ML-r2SCAN+rVV10 gives the Mo(110)/Al-terminated aluminium diboride-structured AlB₂(101̄4) interface (remark: this method failed a lab check) a W_ad (capped at 2γ_metal) of 3.94 J/m^2.